Estimates for ideal, clean interfaces

P63/mmc Hf(10-11) on Cmcm HfSi2(021) by ML-r2SCAN+rVV10 -> work of separation 3.68 J/m^2
tetragonal NbPd3(101) with a cubic V3Sn(100) overlayer by ML-r2SCAN+rVV10 -> work of separation 4.34 J/m^2
rhombohedral Ba3As2O8(01-12) with a cubic ZrOS(110) overlayer by ML-r2SCAN+rVV10 -> work of separation 1.34 J/m^2
Fm-3m VN(100) on P-6m2 TaN(11-20) by ML-r2SCAN+rVV10 -> work of separation 3.49 J/m^2
R-3m PtCoO2(0001) on F-43m GaSb(111)A by ML-r2SCAN+rVV10 (remark: this method failed a lab check: work of separation) -> work of separation 3.6 J/m^2
cubic ScAl3(100) with an orthorhombic FeB(110) overlayer by ML-r2SCAN+rVV10 -> work of separation 2.85 J/m^2
YB6(111) (calcium hexaboride type)/Tl(0001) interface by ML-r2SCAN+rVV10 (remark: this method has passed no lab check, and failed one on pairs that react) -> work of separation 0.74 J/m^2
cubic Cu3Au(100) with a bct In(001) overlayer by ML-r2SCAN+rVV10 -> work of separation 2.33 J/m^2
cubic Y2O3(110) with a D03 LaMg3(110) overlayer by ML-r2SCAN+rVV10 (remark: this method failed a lab check: work of separation) -> work of separation 1.33 J/m^2
C2/m Pt3Si(10-1) on P-4m2 Si3Ge(112) [diamond structure (110)] by ML-r2SCAN+rVV10 (remark: this method failed a lab check: work of separation) -> work of separation 3.12 J/m^2
cubic LuS(100) with a hexagonal Ru2B3(10-12) overlayer by ML-r2SCAN+rVV10 -> work of separation 2.61 J/m^2
trigonal B2O3(01-11) with a hexagonal C(0001) overlayer by ML-r2SCAN+rVV10 (remark: this method failed a lab check: work of separation) -> work of separation 0.26 J/m^2
hexagonal Ti2InN(0001) with a rutile-type IrO2(100) overlayer by ML-r2SCAN+rVV10 -> work of separation 6.36 J/m^2
wurtzite-derived Mg2PN3(100) with a monoclinic Te2O5(001) overlayer by ML-r2SCAN+rVV10 -> work of separation 1.13 J/m^2
tetragonal ThOS(001) with a tetragonal HfSiS(001) overlayer by ML-r2SCAN+rVV10 (remark: this method failed a lab check: work of separation) -> work of separation 0.34 J/m^2
cubic CoGa(110) with a 3C-Ag(111) overlayer by ML-r2SCAN+rVV10 -> work of separation 2.34 J/m^2
Pnma MoGe2(001) on P63/mmc Nb2GaC(0001) by ML-r2SCAN+rVV10 -> work of separation 4.21 J/m^2
orthorhombic RuAs2(001) with a hexagonal Ru(0001) overlayer by ML-r2SCAN+rVV10 (remark: this method failed a lab check: work of separation) -> work of separation 3.5 J/m^2
cubic Ir(111) with a tetragonal Ta2Ni(110) overlayer by ML-r2SCAN+rVV10 -> work of separation 6.25 J/m^2
sulvanite-type Cu3VSe4(110) with a tetragonal SnO2(100) overlayer by ML-r2SCAN+rVV10 -> work of separation 0.81 J/m^2
orthorhombic Sr2Nb2O7(010) with an orthorhombic Na2PtO2(010) overlayer by ML-r2SCAN+rVV10 -> work of separation 0.81 J/m^2
orthorhombic Ru4Si3(010) with a body-centered cubic V(110) overlayer by ML-r2SCAN+rVV10 -> work of separation 5.7 J/m^2
orthorhombic GdScO3(001) with a tetragonal TiAl(001) overlayer by ML-r2SCAN+rVV10 (remark: this method failed a lab check: work of separation) -> work of separation 2.7 J/m^2
hexagonal Ti(10-10) with a CsCl-type YAg(110) overlayer by ML-r2SCAN+rVV10 -> work of separation 2.88 J/m^2